Surrogate-model predictions

Q: What does estimated r2SCAN+rVV10 give for a film of hexagonal Be(0001) on rhombohedral PtTe(0001)?
A: The work of separation is 0.71 J m⁻².

Task: estimate the estimated r2SCAN+rVV10 result for Ag(001) on Mg-ended MgB2(0001) (aluminium diboride structure) (remark: this method has passed no lab check, and failed one on pairs that react).
Answer: work of separation 2.29 J m⁻²

Task: estimate the estimated r2SCAN+rVV10 result for a film of cubic VRh$_{3}$(100) on hexagonal TiB$_{2}$(10-12).
Answer: work of separation 5.15 J m⁻²

Task: estimate the estimated r2SCAN+rVV10 result for a film of cubic Al(111) on hexagonal LiNbO$_{2}$(0001) (remark: this method failed a lab check: work of separation).
Answer: work of separation 0.67 J m⁻²

Q: What does estimated r2SCAN+rVV10 give for MoO$_{2}$(−101) (tugarinovite type) covered by Au(111) (remark: this method has passed no lab check, and failed one on pairs that react)?
A: The work of separation is 0.58 J m⁻².

Task: estimate the estimated r2SCAN+rVV10 result for a film of cubic Ti$_{3}$InN(111) on cubic Pt(110).
Answer: work of separation 5.38 J m⁻²

Task: estimate the estimated r2SCAN+rVV10 result for a film of hexagonal Pt$_{2}$Si$_{3}$(10-10) on cubic NiAl(110).
Answer: work of separation 2.59 J m⁻²

Task: estimate the estimated r2SCAN+rVV10 result for Mg-ended MgB$_{2}$(0001) (aluminium diboride type) covered by Zr(0001) (remark: this method has passed no lab check, and failed one on pairs that react).
Answer: work of separation 2.61 J m⁻²

Q: What does estimated r2SCAN+rVV10 give for a film of orthorhombic CaAg(001) on orthorhombic ScGe(010)?
A: The work of separation is 1.27 J m⁻².

Q: What does estimated r2SCAN+rVV10 give for I23 Bi12GeO20(100) on Pm-3m Sr3BiN(100)?
A: The work of separation is 1.44 J m⁻².

Q: What does estimated r2SCAN+rVV10 give for a film of cubic CoSi(100) on cubic AlSb(100) (remark: this method failed a lab check: work of separation)?
A: The work of separation is 1.96 J m⁻².

Q: What does estimated r2SCAN+rVV10 give for a film of monoclinic In$_{2}$Si$_{2}$O$_{7}$(110) on trigonal AgScSe$_{2}$(10-10)?
A: The work of separation is 1.09 J m⁻².

Task: estimate the estimated r2SCAN+rVV10 result for a film of tetragonal Nb$_{3}$B$_{2}$(110) on hexagonal ScB$_{2}$(11-20).
Answer: work of separation 4.45 J m⁻²

Q: What does estimated r2SCAN+rVV10 give for Fm-3m Co2MnGa(110) on Cmcm YSi(111)?
A: The work of separation is 2.88 J m⁻².

Task: estimate the estimated r2SCAN+rVV10 result for a film of cubic YPt$_{3}$(100) on hexagonal YB$_{2}$(11-20).
Answer: work of separation 4.08 J m⁻²

Q: What does estimated r2SCAN+rVV10 give for a film of tetragonal ZnF$_{2}$(110) on tetragonal MgF$_{2}$(100)?
A: The work of separation is 0.83 J m⁻².

Task: estimate the estimated r2SCAN+rVV10 result for a film of cubic VFeSb(100) on tetragonal SnO(001).
Answer: work of separation 1.15 J m⁻²

Q: What does estimated r2SCAN+rVV10 give for Fd-3m TiW(110) [bcc (110)] on P213 RhSi(110)?
A: The work of separation is 4.47 J m⁻².

Task: estimate the estimated r2SCAN+rVV10 result for a film of tetragonal CuAl$_{2}$(211) on orthorhombic Cr$_{3}$C$_{2}$(001).
Answer: work of separation 3.75 J m⁻²

Task: estimate the estimated r2SCAN+rVV10 result for a film of tetragonal TaAs(103) on cubic YMg(110).
Answer: work of separation 2.41 J m⁻²

Q: What does estimated r2SCAN+rVV10 give for a film of hexagonal LiPd(0001) on tetragonal MoSi$_{2}$(110)?
A: The work of separation is 3.16 J m⁻².

Q: What does estimated r2SCAN+rVV10 give for a film of hexagonal GaN(10-10) on orthorhombic BaBr$_{2}$(100)?
A: The work of separation is 0.66 J m⁻².

Task: estimate the estimated r2SCAN+rVV10 result for a film of rhombohedral Pt$_{3}$Te$_{4}$(0001) on rhombohedral CaSnF$_{6}$(01-12) (remark: this method failed a lab check: work of separation).
Answer: work of separation 0.16 J m⁻²

Task: estimate the estimated r2SCAN+rVV10 result for LiAlO$_{2}$(100) (γ-LiAlO2 type) covered by Pd(111) (remark: this method failed a lab check: a work of adhesion's change between two substrates).
Answer: work of separation 0.73 J m⁻²